compound & symmetry & case & method & remark & result \\
\hline
FrEuBr3 & Cmcm & (112) surface & ML-r²SCAN+rVV10 & - & E$_{vac}$ − E$_{VBM}$ 2.90 eV \\
Lu$_3$S$_2$ & R$\bar{3}$c & - & ML-r²SCAN & - & bulk modulus B$_0$ 82 GPa \\
amorphous Hf44In36Ag20 oxide & - & - & ML-r²SCAN+rVV10 & a learned potential made the glass & formation energy -2.62 eV/atom \\
Ta4W3Rh & Pmmm & - & ML-r²SCAN & - & bulk modulus B$_0$ 261 GPa \\
Mg$_2$Hg$_7$ & P$\bar{3}$m1 & - & ML-r²SCAN & - & plasma energy 6.64 eV \\
PdSi/O-terminated diamond(001) Schottky junction & - & - & ML-r²SCAN & - & specific interfacial energy -1.92 J/m² \\
NiP/Ge(110) Schottky junction & - & - & ML-r²SCAN & - & specific interfacial energy 1.02 J/m² \\
CdCu$_2$O$_3$ & Cmc2$_1$ & temperature: 300 & ML-r²SCAN & - & κ$_L$ (avg., isotopically pure, 300 K, r2SCAN-BTE) 6.3 W/m·K \\
amorphous Te$_{0.62}$Ti$_{0.27}$Zr$_{0.11}$O$_2$ & - & - & ML-r²SCAN with HSE06's shift & a learned potential made the glass; this method failed a lab check & estimated optical band gap E$_g$ from the Tauc plot 3.62 eV \\
Cu$_3$Te$_2$Ir$_6$O$_{19}$ & P$\bar{6}$m2 & - & ML-r²SCAN & - & estimated bandgap energy 0.00 eV \\
Ca$_3$Pt/HfO$_2$ & - & - & ML-r²SCAN & a learned potential made the glass; this method failed a lab check & gate electrode EWF 3.26 eV \\
amorphous Ag$_{14}$S$_{86}$ & - & - & ML-r²SCAN+rVV10 & a learned potential made the glass & formation energy 0.12 eV/atom \\